Surrogate-model predictions

ML-r²SCAN+rVV10 gives P-6m2 TaN(10-10) on R-3 BaSnF6(10-10) (remark: this method failed a lab check: work of separation) a separation work of 0.37 J/m².
ML-r²SCAN+rVV10 predicts that CuAlSe2 (110) (I-42d) grown on BaO2 (001) (I4/mmm) has a separation work of 0.85 J/m².
ML-r²SCAN+rVV10 gives TmTl (111) (Pm-3m) grown on HoAuSn (110) (F-43m) (remark: this method failed a lab check: work of separation) a separation work of 2.05 J/m².
ML-r²SCAN+rVV10 gives ThN (100) (Fm-3m) grown on Sn2S3 (001) (Pnma) (remark: this method failed a lab check: work of separation) a separation work of 2.55 J/m².